compound	symmetry	theory	remark	result
PbIn2(P2O7)2	C2/c	ML-DFT-r2SCAN	-	static permittivity 12.8
RuAl (110) on top of HfGeO4 (112)	-	ML-r2SCAN+rVV10 with HSE06 band edges	-	electron barrier 2.63 eV
BiAl0.75Sc0.25O3/AgTaO3 on LaAl0.5Ga0.5O3(001)	-	an ML model of a dielectric-dependent hybrid + SOC	this method failed a lab check	hole barrier from the first layer into the second 0.12 eV
MoPt (011) surface	Pmma	ML-DFT-r2SCAN	-	surface energy 2.66 J/m²